Predictions of a model fitted to DFT for possibly hypothetical materials (not calculations).

rhombohedral Co3Zn4 (R-3m); ML-r²SCAN; states at the Fermi level 0.46 per eV per atom
tetragonal Ru4RhPd5 (P4/mmm); ML-r²SCAN; states at the Fermi level 1.2 per eV per atom
tetragonal ZnSrNiO4 (I4mm); ML-r2SCAN+U; states at the Fermi level 0.37 per eV per atom
orthorhombic Ta2NbN (Cmcm); ML-r²SCAN; states at the Fermi level 0.37 per eV per atom
Sc3Ni2Zn (P4/mmm); ML-r²SCAN; states at the Fermi level 0.65 per eV per atom
orthorhombic LaWMoGe2C (Pmmm); ML-r²SCAN; states at the Fermi level 0.42 per eV per atom
monoclinic CaRhAl (C2/c); ML-r²SCAN; states at the Fermi level 0.46 per eV per atom
monoclinic SrCaLa4Ni3 (C2/m); ML-r²SCAN; states at the Fermi level 0.8 per eV per atom
tetragonal Ba5MgZn4 (P4/mmm); ML-r²SCAN; states at the Fermi level 0.8 per eV per atom
La6Zr2TaCu8Pt3 (C2/m); ML-r²SCAN; states at the Fermi level 0.71 per eV per atom
monoclinic Ti9Al7Ga6Mo2Rh10 (C2/m); ML-r²SCAN; states at the Fermi level 0.30 per eV per atom
La12InAl6 (Im-3); ML-r²SCAN; states at the Fermi level 0.9 per eV per atom
orthorhombic Li2MgGe3 (Cmcm); ML-r²SCAN; states at the Fermi level 0.21 per eV per atom
trigonal Sc4AsC2S (P3m1); ML-r²SCAN; states at the Fermi level 0.18 per eV per atom
orthorhombic Mg6Sc3Ag2Pd5 (Cmme); ML-r²SCAN; states at the Fermi level 0.49 per eV per atom
tetragonal MnCu5Sn5Au5 (P4/mnc); ML-r²SCAN; states at the Fermi level 0.32 per eV per atom
monoclinic Ti6WGa5 (C2/m); ML-r²SCAN; states at the Fermi level 0.71 per eV per atom
cubic Rh5Cu5C2 (F-43m); ML-r²SCAN; states at the Fermi level 0.55 per eV per atom
tetragonal Cu3Ni4Pt6N2 (P-4m2); ML-r²SCAN; states at the Fermi level 0.65 per eV per atom
LaRuGe (Cm); ML-r²SCAN; states at the Fermi level 0.47 per eV per atom
cubic Nb12Rh6Sn (Im-3m); ML-r²SCAN; states at the Fermi level 0.8 per eV per atom
PdCrS2 (P63/mmc); ML-r²SCAN; states at the Fermi level 0.45 per eV per atom
tetragonal Pr3Au7Si3 (P-421m); ML-r²SCAN; states at the Fermi level 0.37 per eV per atom
orthorhombic BaCa2Ag (Cmcm); ML-r²SCAN; states at the Fermi level 1.0 per eV per atom
rhombohedral Sc8As3PTe4 (R-3m); ML-r²SCAN; states at the Fermi level 0.47 per eV per atom
Ca2HfGa9CoIr3 (P-4m2); ML-r²SCAN; states at the Fermi level 0.44 per eV per atom
orthorhombic MgZrTaRh5 (Pnma); ML-r²SCAN; states at the Fermi level 0.53 per eV per atom
orthorhombic Ce2ReC2 (Pnma); ML-r²SCAN; states at the Fermi level 0.9 per eV per atom
monoclinic Sc4BiPTe2 (P2/m); ML-r2SCAN+rVV10; states at the Fermi level 0.52 per eV per atom
orthorhombic Mn4CoAl5 (Pbam); ML-r²SCAN; states at the Fermi level 0.40 per eV per atom
triclinic Co2Pd2Pt5 (P-1); ML-r²SCAN; states at the Fermi level 0.9 per eV per atom
La3Pt3Zn (Cmcm); ML-r²SCAN; states at the Fermi level 0.7 per eV per atom